CaZr0.5Ge0.5O3/LaAl0.75In0.25O3 heterojunction (substrate: BaHf0.25Ti0.75O3(001)) by an ML model of a dielectric-dependent hybrid + spin-orbit coupling (remark: this method failed a lab check) -> valence-band edge of CaZr0.5Ge0.5O3 above that of LaAl0.75In0.25O3 -0.42 eV